Estimated by a model fitted to DFT

ML-HSE06 hybrid DFT predicts that an arsenic–scandium defect pair (AsAl–ScAl) in wurtzite aluminum nitride (remark: shallow levels aren't counted) has a transition level ε(0/-2) measured down from the CBM of 0.74 eV.

estimated r2SCAN meta-GGA gives Mo migration by the vacancy mechanism in BAs in F-43m (zinc-blende, on B's site, paired with a vacancy of B, charge -2) a migration barrier of 3.78 eV.

ML-predicted HSE06 hybrid DFT gives a zirconium–vacancy defect pair (ZrSi–VO) in hafnon (hafnium silicate) (remark: shallow levels aren't counted) a transition level ε(0/-1) measured from the VBM of 5.59 eV.

ML-estimated HSE06 hybrid DFT gives a germanium–zinc defect pair (GeSn–ZnSn) in rutile tin dioxide a pairing energy (Ge_Sn^× + Zn_Sn′′ ⇌ (Ge_Sn-Zn_Sn)′′, energy released on pairing) of 0.14 eV.

ML-predicted HSE06 hybrid DFT predicts that a sodium–hydrogen defect pair (Na_Si–H_i) in β-silicon nitride (remark: shallow levels aren't counted) has a transition level ε(0/-1) measured from the VBM of 1.44 eV.

surrogate HSE06 hybrid DFT gives interstitial indium (In_i) diffusion in 4H-silicon carbide (triply positive) a migration barrier of 2.32 eV.

estimated HSE06 hybrid DFT predicts that La on W's site next to interstitial S in 2H-WS2 in P63/mmc has a pairing energy (La_W′ + S_i^× ⇌ (La_W-S_i)′, energy released on pairing) of 0.49 eV.

ML-estimated r2SCAN meta-GGA predicts that interstitial bismuth (Bi_i) diffusion in bixbyite scandium oxide (singly positive) has a migration barrier of 1.4 eV.

ML-HSE06 hybrid DFT gives a cadmium–oxygen defect pair (CdSi–OSi) in quartz (silica) in P3221 a pairing energy (neutral pair from neutral constituents, energy released on pairing) of 3.08 eV.

surrogate HSE06 hybrid DFT gives a carbon–indium defect pair (CO–InHf) in HZO in Pc (ordered arrangement of the alloy atoms) a pairing energy (C_O^•••••• + In_Hf′ ⇌ (C_O-In_Hf)^•••••, energy released on pairing) of 1.65 eV.

estimated HSE06 hybrid DFT gives Nb on Ge's site next to a vacancy of O in alpha-quartz GeO2 in P3121 (remark: shallow levels aren't counted) a transition level ε(+1/0) measured from the VBM of 4.07 eV.

surrogate HSE06 hybrid DFT gives a beryllium–carbon defect pair (BeAl–CO) in alpha-alumina in R-3c (remark: shallow levels aren't counted) a transition level ε(+2/+1) measured from the VBM of 3.08 eV.